Crystal  Symmetry  Theory  Plasma frequency [eV]
RhPtAs6  C2/m  ML-r2SCAN+rVV10  2.46
tetragonal Sc₄Zr₂Ti₃Al₁₉  P4/mmm, tetragonal  ML-DFT (r2SCAN)  3.51
orthorhombic CaCu₅Ga₇  Imm2, orthorhombic  ML-DFT (r2SCAN)  5.37
cubic Zr₆NbN₈  Fm3̄m, cubic  ML-DFT (r2SCAN)  5.51